# A fitted model's guesses for real and hypothetical materials (not first-principles results)

PbTc₂CoO₆ (C2/c) by ML-r2SCAN+U => mh* 4.1 mₑ
Ca₂GeB₂Te₅Se (P1̄) by ML-r2SCAN => mh* 0.81 mₑ